# Approximate values from a learned model for possibly hypothetical materials (not simulated directly)

As(01$\bar{1}$2) contact to single-layer HfS$_{2}$ | ML-r2SCAN+rVV10 | rigid work of separation 0.34 J/m²
Nb$_{2}$CS$_{2}$ contact to single-layer ZrSe$_{2}$ | ML-r2SCAN+rVV10 | rigid work of separation 0.27 J/m²
Al(100) contact to single-layer WSSe (S side down) | ML-r2SCAN+rVV10 | rigid work of separation 0.39 J/m²
monolayer α-In2Se3 (octahedral In down) on Al(100) | ML-r2SCAN+rVV10 | rigid work of separation 4.03 J/m²
In(001) contact to single-layer GaTe | ML-r2SCAN+rVV10 | rigid work of separation 0.31 J/m²
PdBi$_{2}$ contact to single-layer PdS$_{2}$ | ML-r2SCAN+rVV10 | rigid work of separation 0.39 J/m²
VTe$_{2}$ contact to single-layer MoSSe (Se side down) | ML-r2SCAN+rVV10 | rigid work of separation 0.30 J/m²
monolayer WS2 on NbC(100) | ML-r2SCAN+rVV10 | rigid work of separation 0.61 J/m²
monolayer BiOI on ZrSiTe | ML-r2SCAN+rVV10 | rigid work of separation 0.22 J/m²
As(0001) contact to single-layer PtTe$_{2}$ | ML-r2SCAN+rVV10 | rigid work of separation 0.30 J/m²
monolayer ZrS3 on Rh(111) | ML-r2SCAN+rVV10 | rigid work of separation 2.56 J/m²
monolayer PtSe2 on WSi2(110) | ML-r2SCAN+rVV10 | rigid work of separation 1.24 J/m²